Properties predicted by machine learning for real and hypothetical materials

compound	space group	theory	formation energy from the elements [eV per atom]
Ba2IBrF2	P4mm	ML-r2SCAN+rVV10	-3.37
LiCuIn4	I4/mcm	ML-r2SCAN meta-GGA	-0.12
ScV3O9	P21/m	ML-r2SCAN+D4	-2.77
CoPt4	I4/m	ML-optB86b-vdW	-0.03
CaPd3	R-3m	ML-r2SCAN meta-GGA	-0.55
Ag2BiSbS4	R-3m	ML-r2SCAN+rVV10	-0.24
MgZn3Se4	Cmcm	ML-r2SCAN meta-GGA	-0.97
GdSBr	P4/nmm	ML-r2SCAN+rVV10	-2.31
Ba7AcNb2Mo2O19	P42/nnm	ML-r2SCAN meta-GGA	-3.02
NaHgAl3As4	P-43m	ML-r2SCAN+rVV10	-0.42
Hf9TaTi2Os2CN4	P4mm	ML-r2SCAN meta-GGA	-1.16
MgGa4Bi4S	R3m	ML-r2SCAN meta-GGA	-0.26
LiMo2O6	R3	ML-r2SCAN+rVV10	-2.21
Tm3P2Se	P-3m1	ML-r2SCAN meta-GGA	-1.98
SrSnSi2O6	P21/c	ML-r2SCAN+U	-2.86
PbTlNpCl6	P-31c	ML-r2SCAN+rVV10	-1.80